Machine-learned estimates follow: all values approximate what the named method would give, and none is a calculation or measurement. Some random noise has been added.

In this work, the relaxed interfacial work of separation for the In(101)/Mo-ended CuAl2-type Mo2B(001) interface with O at a coverage of 0.20 ML (remark: not checked against measurements) at the ML-r2SCAN level is 2.0 J/m2.
Going by ML-HSE06, the neutral binding energy (referenced to the two isolated neutral defects, positive if pairing is favoured) for a complex of an interstitial Cl atom and an interstitial Cl atom at nearest-neighbour separation in germanium should be 0.0 eV.
Q: What is the ML-r2SCAN segregation energy (minimum dopant energy over interface sites minus its energy within the semiconductor) for the Fe_i defect located at the Si(110)/W (bcc) boundary (remark: an idealized interface)? A: -2.20 eV.
Applied to the nearest-neighbour configuration of Ag at a site normally held by Ti and the Zn-on-Ti substitution in TiO2 (I41/amd), ML-HSE06 gives the neutral-pair binding energy as -0.28 eV.
Within ML-r2SCAN, the segregation energy (negative when the best interface site is more stable than a site inside the semiconductor) for As on the Si sublattice sitting between the Er5Si3 film and the Si(111) surface (remark: an idealized interface) comes to -1.34 eV.
Result for Pb(111) in contact with Ti-ended Ti2AlC(0001) (211 MAX structure) across an interface containing N impurities at 9.7e14 cm⁻² (remark: not checked against measurements), ML-r2SCAN level, relaxed interfacial work of separation: about 1.12 J/m2.
For a system consisting of a complex of an extra Zr atom between lattice sites and the As-on-Ga substitution at nearest-neighbour separation in GaSb, the ML-HSE06 complex binding energy (sum of the two neutral formation energies minus that of the neutral pair) is about 1.06 eV.
Evaluating the defect-defect binding energy for the 1NN complex of a single Mn interstitial with an interstitial Ni atom in silicon (remark: all defects neutral) with ML-HSE06 gives 1.7 eV.
Evaluating the total cluster binding energy for a cluster of one Si and one Al substituted next to a vacancy in Ge (remark: all defects neutral) with ML-HSE06 gives about 0.7 eV.
If you need the interfacial work of separation (both surfaces relaxed, impurity retained by the one that binds it more strongly) for AlF3(01-12) (rhombohedral trifluoride structure) coated with Au(001), with O impurities at 4.2e14 cm⁻² at the boundary (remark: not checked against measurements), ML-r2SCAN gives 0.4 J/m2.
Based on ML-r2SCAN+rVV10, the relaxed work of adhesion for the Pd(001)-on-TiN(001) (rock salt structure) interface carrying 4.2 atoms of B per square nanometre (remark: this method has passed no lab check, and failed one on pairs that react) is estimated at 2.4 J/m².
In ML-HSE06, the binding energy (neutral pair relative to its separate neutral parts, positive if bound) associated with a complex of an interstitial Zn atom and Pd occupying one Si site at nearest-neighbour separation in SiGe, ordered as zinc blende (the real alloy is random) is 2.4 eV.
